Q: What does ML-DFT (r2SCAN) give for Fe–Si–B amorphous alloy (84 at.% Fe, 7 at.% Si and 9 at.% B) (remark: a learned potential made the glass)?
A: The average CN is 12.4.